Estimates for ideal, clean interfaces

[surrogate r2SCAN+rVV10] Ce(111) on CaCO3(10−14) (calcite structure) (remark: this method failed a lab check: a work of adhesion's change between two substrates): work of interfacial separation per unit area = 0.9 J/m2
[surrogate r2SCAN+rVV10] trigonal CaMg₂N₂(0001)/hexagonal Na₃Sb(0001) junction: interface separation energy = 0.4 J/m2
[surrogate r2SCAN+rVV10] hexagonal NbSi₂(0001)/3C-Ag(111) junction: interface separation energy = 2.4 J/m2
[surrogate r2SCAN+rVV10] D8m W₅Si₃(110)/bct In(001) junction: interface separation energy = 2.4 J/m2
[surrogate r2SCAN+rVV10] cubic CoAl(100)/hexagonal NiAs(101̄1) junction: interface separation energy = 4.3 J/m2
[surrogate r2SCAN+rVV10] orthorhombic SrSn(010)/M-LiTa₃O₈(110) junction (remark: this method failed a lab check: work of separation): interface separation energy = 1 J/m2
[surrogate r2SCAN+rVV10] C11b TaNi₂(112)/tetragonal Ba₂OTe(001) junction (remark: this method failed a lab check: work of separation): interface separation energy = 1 J/m2
[surrogate r2SCAN+rVV10] Cu3Au-type NbIr₃(110)/double perovskite Ca₃WO₆(001) junction (remark: this method failed a lab check: work of separation): interface separation energy = 2.2 J/m2
[surrogate r2SCAN+rVV10] orthorhombic PtSi(101)/tetragonal VNi₃(101) junction: interface separation energy = 5.1 J/m2
[surrogate r2SCAN+rVV10] kesterite-type Cu₂ZnSnS₄(100)/monoclinic BiO₂(100) junction: interface separation energy = 0.3 J/m2
[surrogate r2SCAN+rVV10] antifluorite K₂Te(110)/tetragonal InGaP₂(112) [zincblende (110)] junction: interface separation energy = 0.6 J/m2
[surrogate r2SCAN+rVV10] Fm-3m Pt(111) on I4/mmm Na4OI2(001) (remark: this method failed a lab check: work of separation): interface separation energy = 0.7 J/m2
[surrogate r2SCAN+rVV10] monoclinic LaTaO₄(100)/cubic AlAs(110) junction: interface separation energy = 1.3 J/m2
[surrogate r2SCAN+rVV10] cubic TiIr₃(110)/orthorhombic ZnGeN₂(010) junction (remark: this method failed a lab check: work of separation): interface separation energy = 2.9 J/m2
[surrogate r2SCAN+rVV10] Au(111)/γ-LiAlO2-type LiAlO₂(100) interface (remark: this method failed a lab check: a work of adhesion's change between two substrates): work of interfacial separation per unit area = 0.5 J/m2
[surrogate r2SCAN+rVV10] L12 NbRh₃(110)/cubic ZnS(110) junction (remark: this method failed a lab check: work of separation): interface separation energy = 2.6 J/m2
[surrogate r2SCAN+rVV10] Fm-3m TaC(100) on R-3 MgPSe3(0001) (remark: this method failed a lab check: work of separation): interface separation energy = 0.6 J/m2
[surrogate r2SCAN+rVV10] W(110)/rutile-type ZnF₂(110) interface (remark: this method failed a lab check: a work of adhesion's change between two substrates): work of interfacial separation per unit area = 0.9 J/m2
[surrogate r2SCAN+rVV10] orthorhombic Nb₃B₄(001)/cubic Li₂AgSb(110) junction (remark: this method failed a lab check: work of separation): interface separation energy = 2.3 J/m2
[surrogate r2SCAN+rVV10] trigonal CaZn₂As₂(0001)/cubic AlAs(111)A junction: interface separation energy = 1.3 J/m2
[surrogate r2SCAN+rVV10] monoclinic Nb₂Se(001)/rhombohedral SrZrN₂(101̄4) junction (remark: this method failed a lab check: work of separation): interface separation energy = 1.4 J/m2
[surrogate r2SCAN+rVV10] orthorhombic Sr₂SnS₄(100)/rhombohedral NdAlO₃(101̄4) junction: interface separation energy = 0.7 J/m2
[surrogate r2SCAN+rVV10] cubic AcH₂(111)/hexagonal Ti(101̄0) junction: interface separation energy = 2.1 J/m2
[surrogate r2SCAN+rVV10] orthorhombic Nb₃B₄(001)/cubic C(100) junction (remark: this method failed a lab check: work of separation): interface separation energy = 4.2 J/m2